Calculated results with some random noise added

[approximate HSE06] baddeleyite-type hafnium oxide, C–Ba defect pair (C_O–Ba_Hf): binding energy of the complex (positive if bound) for Ba_Hf^{2-} + C_O^{4+} ⇌ (Ba_Hf–C_O)^{2+} = 3.54 eV
[approximate HSE06] wurtzite AlN [P63mc], Zr on Al's site next to Zr on Al's site: acceptor ionization energy (0/-) = 4.17 eV